Surrogate-model predictions

[estimated r2SCAN+rVV10] P6/mmm YGa₂(0001) covered by Cmcm V₂B₃(010): W_sep = 3.28 J/m²
[estimated r2SCAN+rVV10] Fd-3m SrPd2(111) on Pm-3m ScAl3(100): W_sep = 2.32 J/m²
[estimated r2SCAN+rVV10] Pm-3m LaCd(100) on I41/amd Sn(110): W_sep = 2.22 J/m²
[estimated r2SCAN+rVV10] Pm3̄m PdCu₃(100) covered by Pnma Pt₃Ge₂(101): W_sep = 2.84 J/m²
[estimated r2SCAN+rVV10] P6₃/mmc CrSb(101̄0) covered by Pnma Cr₃C₂(101): W_sep = 2.6 J/m²
[estimated r2SCAN+rVV10] P4/mbm Nb3Si2(100) on Fm-3m PrH2(111): W_sep = 2.22 J/m²
[estimated r2SCAN+rVV10] P4₂/mmc PtS(110) covered by I4₁/amd YVO₄(110): W_sep = 0.67 J/m²
[estimated r2SCAN+rVV10] R3̄m KSmS₂(101̄4) covered by Fm3̄m HfC(100) (remark: this method failed a lab check: work of separation): W_sep = 0.63 J/m²
[estimated r2SCAN+rVV10] P3̄m1 La₂O₂S(0001) covered by R3̄m Sb₂Te₂Se(0001): W_sep = 0.36 J/m²
[estimated r2SCAN+rVV10] Pnma CaZrO3(100) on Pnma SrSnO3(001): W_sep = 3.07 J/m²
[estimated r2SCAN+rVV10] Nb(110) on PbF2(110) (fluorite structure) (remark: this method failed a lab check: a work of adhesion's change between two substrates): W_sep = 1.34 J/m²
[estimated r2SCAN+rVV10] P6̄m2 WC(112̄0) covered by P6/mmm YB₂(101̄0): W_sep = 5.16 J/m²
[estimated r2SCAN+rVV10] Cmcm La₃TaO₇(110) covered by R3̄m Pt₃Te₄(0001) (remark: this method failed a lab check: work of separation): W_sep = 0.49 J/m²
[estimated r2SCAN+rVV10] R3̄ MgPdF₆(0001) covered by P312 SrGeTeO₆(0001): W_sep = 1.97 J/m²
[estimated r2SCAN+rVV10] Im-3m Fe(110) on I4/mmm MoSi2(110): W_sep = 4.48 J/m²
[estimated r2SCAN+rVV10] Im-3m K(111) on P63/mmc Ru(0001): W_sep = 1.3 J/m²